Estimated by a model fitted to DFT

surrogate r2SCAN meta-GGA run on ZnS [F-43m], Pt migration by the interstitial mechanism, zinc-blende, charge +1 finished: migration barrier = 0.44 eV
ML-predicted r2SCAN meta-GGA run on ZrO2 [P42/nmc], In migration by the interstitial mechanism, tetragonal, charge +1 finished: migration barrier = 1.45 eV
estimated r2SCAN meta-GGA run on hafnium silicate [I41/amd], vacancy-mediated I diffusion on the O sublattice, zircon-type, +3 charge state finished: migration barrier = 3.47 eV
ML-r2SCAN meta-GGA run on hafnium oxide [Pca21], interstitial Te (Te_i) diffusion, polar orthorhombic, +2 charge state finished: migration barrier = 1.62 eV
surrogate r2SCAN meta-GGA run on cuprous oxide [Pn-3m], interstitial Ta (Ta_i) diffusion, cuprite, +5 charge state finished: migration barrier = 1.42 eV
surrogate r2SCAN meta-GGA run on germanium dioxide [P3121], interstitial C (C_i) diffusion, α-quartz, -2 charge state finished: migration barrier = 2 eV
estimated r2SCAN meta-GGA run on yttrium oxide [Ia-3], interstitial Cu (Cu_i) diffusion, bixbyite, +2 charge state finished: migration barrier = 0.88 eV
ML-r2SCAN meta-GGA run on ZrN [Fm-3m], Sc migration by the vacancy mechanism, rock-salt, on N's site, paired with a vacancy of N finished: migration barrier = 4 eV
surrogate HSE06 hybrid DFT run on WSe2 [P63/mmc], Zr migration by the interstitial mechanism, bulk 2H, charge +4 finished: migration barrier = 1.6 eV
ML-estimated HSE06 hybrid DFT run on Si3N4 [P63/m], Y migration by the interstitial mechanism, β-phase, charge +3 finished: migration barrier = 0.33 eV
surrogate r2SCAN meta-GGA run on SiC [F-43m], Fe migration by the vacancy mechanism, 3C, on Si's site, paired with a vacancy of Si, charge 0 finished: migration barrier = 4.61 eV
ML-r2SCAN meta-GGA run on ZrSiO4 [I41/amd], S migration by the interstitial mechanism, zircon-type, charge 0 finished: migration barrier = 0.41 eV
ML-estimated r2SCAN meta-GGA run on magnesium oxide [Fm-3m], interstitial Sn (Sn_i) diffusion, rock-salt, neutral finished: migration barrier = 0.87 eV
estimated r2SCAN meta-GGA run on tungsten disulfide [P63/mmc], interstitial Nb (Nb_i) diffusion, bulk 2H, +1 charge state finished: migration barrier = 1.24 eV
ML-estimated HSE06 hybrid DFT run on gallium phosphide [F-43m], interstitial Hf (Hf_i) diffusion, zinc-blende, +2 charge state finished: migration barrier = 1.79 eV